Estimates, from a fitted model

Columns: ML-estimated energy gap [electron volts]; ML-estimated bulk modulus [GPa]
CsYbZnSe1.8S1.2: 2.29 29.7
KSmSnSe4: 1.88 22.9
P0.1GaSb0.9: 0.75 60
GeClO: 4.45 16.2
RbLu7S11 (Cmce, orthorhombic): 2.09 61
Rb4CuBi2Cl12: 2.02 18.0
LaBe3As3: 0.31 80
NbTl2CuSe4: 1.64 24.8
Zr0.6Ti0.4S3: 1.45 46.3
WO2.9F0.1: 3.12 118
La4FeSb1.8As0.2S10: 1.10 57
SrCu(PO4)F: 3.14 91
RbB3P2Se10: 2.49 17.4
K0.5Rb0.5YTe2O6: 3.72 35.3
BaCuO2: 1.38 85
Gd4Mg3O9: 5.77 142
Ga1.4In0.6CuS3.5: 1.94 63
HfBr4: 4.01 11.7
In4SnSe7 (Pc): 1.88 27.2
KIn(WO3)2: 1.13 146
TiZn0.25Ni0.75W0.028O3 (R-3, rhombohedral): 2.49 192
K3SeNO3 (R3c, rhombohedral): 4.17 25.3
Sc0.25Yb0.75F3: 5.06 78
PrZnFeS3: 1.25 63
GeS0.28Se0.72: 1.29 37.5
Hf3Sn3W2Se13: 0.85 40.7
Zn0.29Cd0.71Te: 1.69 43.4
InCuSeCl2: 2.02 31.2
KGaS2: 3.65 31.5
InCd4As3.02Br2.98: 1.77 31.5
SrNa2P2O7: 6.91 51
Ge0.99B0.01V4S8: 0.35 83